Estimated by a model fitted to DFT

We ran ML-HSE06 hybrid DFT on the vanadium interstitial next to a missing silicon atom in 4H-SiC (space group P6$_{3}$mc) (remark: shallow levels aren't counted) and found that its E(0/1-) - E$_{VBM}$ is 1.87 eV.
We ran surrogate HSE06 hybrid DFT on the Sr$_{\mathrm{Hf}}$–In$_{\mathrm{Hf}}$ pair in Hf1 O4 Zr1 (space group Pc) (modeled as an ordered alloy) (remark: shallow levels aren't counted) and found that its E(0/1-) - E$_{VBM}$ is 0.84 eV.
When the O$_{\mathrm{i}}$–Hf$_{\mathrm{Ga}}$ pair in Ga1 N1 is calculated with ML-HSE06 hybrid DFT, the pairing energy for neutral pair from neutral constituents (positive = bound) is 1.28 eV.
We ran estimated r2SCAN meta-GGA on diffusion of interstitial chromium in monoclinic ZrO$_{2}$ (6+ charge state) and found that its migration barrier is 2.05 eV.
We ran ML-predicted HSE06 hybrid DFT on the vanadium interstitial next to a substitutional carbon dopant in Si (remark: shallow levels aren't counted) and found that its E(2+/1+) - E$_{VBM}$ is 0.32 eV.
When the Cu$_{\mathrm{i}}$–V$_{\mathrm{Al}}$ pair in sapphire (Al$_{2}$O$_{3}$) is calculated with ML-HSE06 hybrid DFT (remark: shallow levels aren't counted), the E$_{CBM}$ - E(1-/2-) is 4.03 eV.
We ran ML-HSE06 hybrid DFT on the vanadium interstitial next to the copper interstitial in monoclinic HfO$_{2}$ and found that its pairing energy for (Cu$_{\mathrm{i}}$–vanadium$_{\mathrm{i}}$)$^{0}$ from Cu$_{\mathrm{i}}^{1+}$ + vanadium$_{\mathrm{i}}^{1-}$ (positive = bound) is 0.94 eV.